Estimates from a network trained on simulations (not calculations):

ML-r²SCAN+U run on SrZnFe2O6 (C2/m, No. 12) finished: εs = 17.2